ML-r²SCAN gives the (10-10) surface of Bi3(TeO6)(LaO3) (P63) a predicted E_g,surf of 3.02 eV.
ML-r²SCAN gives InMgYS4 (Imma, orthorhombic) (temperature: 300 K) a median group velocity of heat-carrying phonons of 2.67 km s⁻¹.